A fitted model's guesses for possibly hypothetical materials (not simulated directly).

With ML-r2SCAN, we obtain for Na$_{3}$Ca$_{2}$SnO$_{6}$ (#70) a Debye temperature of the mean phonon frequency of 540 K.
Calculations on GaF$_{4}$ (#84) with ML-r2SCAN+U+rVV10 yield a Debye temperature of the mean phonon frequency of 582 K.
With ML-r2SCAN, we obtain for Ca$_{3}$(AsO$_{4}$)$_{2}$ (#15) a Debye temperature of the mean phonon frequency of 716 K.
With ML-r2SCAN, we obtain for ZnGaIrO$_{6}$ (#163) a Debye temperature of the mean phonon frequency of 691 K.